Surrogate-model predictions

crystal  space group  case  method  association energy for Mg_Si(-1) + N_i(0) → Mg_Si–N_i(-1) [eV]
alpha-quartz SiO2  P3221  N interstitial immediately neighbouring Mg on the Si sublattice  ML-estimated HSE06  3.04